Q: What does ML-HSE06 give for the N(Al) defect in Al3InN4 (space group P-1, #2) (remark: further charges may be stable)?
A: The transition level below conduction band (0/-1) is 1.38 eV.

Task: estimate the ML-HSE06 result for the B(Si) defect in Ca4Al2Si2O11 (space group C2, #5) (remark: further charges may be stable).
Answer: transition level below conduction band (0/-1) 5.51 eV

Task: estimate the ML-r2SCAN with HSE06 band edges result for the Li(Sr) defect in SrAgAsO4 (space group Cmcm, #63) (remark: further charges may be stable).
Answer: transition level below conduction band (0/-1) 2.38 eV

Q: What does ML-r2SCAN with HSE06 band edges give for the N(i) defect in aluminum nitride (space group P6_3mc, #186) (remark: further charges may be stable)?
A: The transition level below conduction band (0/-1) is 2.60 eV.

Task: estimate the ML-r2SCAN+rVV10 with HSE06 band edges result for the Se(F) defect in TiSiH8C4F8 (space group Cmcm, #63) (remark: further charges may be stable).
Answer: transition level below conduction band (0/-1) 1.69 eV

Q: What does ML-HSE06 give for the In(Mg) defect in magnesium germanide (space group Fm-3m, #225) (remark: further charges may be stable)?
A: The transition level below conduction band (0/-1) is 0.01 eV.

Q: What does ML-HSE06 give for C on As's site in Al5As3S3 (space group Pmm2) (remark: further charges may be stable)?
A: The transition level below conduction band (0/-1) is 2.19 eV.

Q: What does ML-r2SCAN+rVV10 with HSE06 band edges give for the Zn(Cd) defect in cadmium telluride (space group P6_422, #181) (remark: further charges may be stable)?
A: The transition level below conduction band (0/-1) is 0.01 eV.